Estimates, from a fitted model

# ML-estimated band gap energy [eV]; ML-estimated compression modulus [GPa]; ML-estimated melting point [K]; ML-estimated shear modulus [GPa]
CsPb2Cl4.1Br0.9 (I4/mcm), 4.25 15.9 750 8
KO₁₀ScTe₂Zr₂, 4.02 54 1600 32
HfS₁.₃₅Te₀.₆₅, 0.91 36.7 1700 23
Cs2ZnTe2, 3.12 15.6 1000 7.4
Cs₂ZrBr₅.₄I₀.₆, 3.07 12.6 1000 7.4
Sr₀.₁Ba₀.₉CsH₃, 3.99 15.4 900 11
CuInS₀.₆Se₁.₄, 1.10 59 1200 23
Zn₃ErP₃, 0.86 76 1500 49
Pr₂BaS₄, 2.72 62 2000 31
B₀.₄₃In₀.₅₇P, 1.62 96 1300 49
CdLuCsSe₃, 2.53 24.9 1400 15
B₀.₂₆Ga₀.₇₄N (P6₃/mmc), 3.71 176 1800 110
PbSe₀.₀₃S₀.₉₇, 0.43 53 1300 29
Mn0.8Ca0.2SiN2, 3.46 168 1900 90
VSeO₅, 2.29 37.3 720 28
Al0.14Sb1.86Te3, 0.38 35.1 810 18
Ga0.2In1.8Te3, 1.05 26.2 950 13
EuKSe4Si, 1.45 25.8 1100 12
Rb4(ZrSe5)3, 1.82 22.4 1100 12
LuMnTeO6 (P42nm), 1.80 152 1700 70
ZnN₀.₁P₁.₉ (P2₁/c), 1.65 67 1200 41
Cd₀.₄₃Hg₀.₅₇Se, 0.68 52 1100 16
CsTi2BiO6, 3.20 75 1400 45
Tm₀.₁₂Sm₂.₈₈BS₃O₃, 2.53 100 1800 44